compound	space group	case	theory	remark	result
InGaSb2	I-42d	interstitial Zn	an ML model of the study of a defect (r²SCAN, against HSE06's band edges)	further charges may be stable	ΔH_f of the defect at E_F = E_VBM + E_g/2 in its most favorable growth limit 1.52 eV
amorphous Al2Ge2O7 in contact with ML MoTe2	-	-	ML-r²SCAN with hybrid band edges	a learned potential made the glass; this method failed a lab check	band offset CBM(Al2Ge2O7) − CBM(MoTe2) 0.44 eV